Estimates, from a fitted model

Columns: ML-estimated band gap [eV]; ML-estimated ΔH_f [eV/atom]
GaP0.7Sb0.3, 1.71 -0.40
Ba4Sb3O8H, 2.90 -2.26
K5ReS6, 1.79 -1.11
Cu8Si0.9Ge0.1S6, 1.77 -0.36
SrNiSe2O6, 3.75 -1.61
V2.9Nb0.1S4, 0.34 -1.17
Ca0.2Sr1.8NiWO6, 3.15 -2.63
CsNa0.95Li0.05MoO4, 4.35 -2.21